Predictions of a model fitted to DFT for possibly hypothetical materials (not simulated directly)

## Pm-3m CsBr(110) on I-42d ZnCN2(110)
ML-r²SCAN+rVV10 with HSE06 band edges results
valence band offset (film relative to the substrate): -0.01 eV

## P-3m1 MgCl2(0001) on R-3m NaScO2(0001)
ML-r²SCAN+rVV10 with HSE06 band edges results
valence band offset (film relative to the substrate): -5.59 eV